Surrogate-model predictions

Q: What does ML-r2SCAN+rVV10 give for a fcc Ag(100)/hexagonal Sr(10-10) stack?
A: The work of separation is 1.54 J m-2.

Q: What does ML-r2SCAN+rVV10 give for a hexagonal Ru(0001)/monoclinic NbAs2(20-1) stack?
A: The work of separation is 3.59 J m-2.

Q: What does ML-r2SCAN+rVV10 give for an orthorhombic PtGe2(101)/monoclinic ZrSe3(001) stack (remark: this method failed a lab check: work of separation)?
A: The work of separation is 0.59 J m-2.

Task: estimate the ML-r2SCAN+rVV10 result for an orthorhombic V3B4(001)/hexagonal Ru(0001) stack.
Answer: work of separation 5.23 J m-2

Task: estimate the ML-r2SCAN+rVV10 result for a cubic CdSe(100)/rhombohedral NaTmS2(10-14) stack.
Answer: work of separation 0.48 J m-2

Task: estimate the ML-r2SCAN+rVV10 result for P4/mmm CoPt(101) on Cmcm ScGe2(021).
Answer: work of separation 2.98 J m-2

Q: What does ML-r2SCAN+rVV10 give for P63/mmc Ti(0001) on Pm-3m YbHg(110)?
A: The work of separation is 2.77 J m-2.

Q: What does ML-r2SCAN+rVV10 give for P63/mcm Sc5Ge3(0001) on Fm-3m Al(100)?
A: The work of separation is 2.32 J m-2.

Task: estimate the ML-r2SCAN+rVV10 result for V(110) on TaN-ended Ta2N(11−21) (ε-Fe2N structure) (remark: this method has passed no lab check, and failed one on pairs that react).
Answer: work of separation 4.62 J m-2

Task: estimate the ML-r2SCAN+rVV10 result for a cubic ScAl3(100)/bcc Na(100) stack.
Answer: work of separation 1.03 J m-2

Q: What does ML-r2SCAN+rVV10 give for a β′-TaRu(110)/orthorhombic NiGe(011) stack?
A: The work of separation is 3.74 J m-2.

Q: What does ML-r2SCAN+rVV10 give for Pm-3m BaSnO3(110) on Pbcm CaNb2O4(100)?
A: The work of separation is 1.86 J m-2.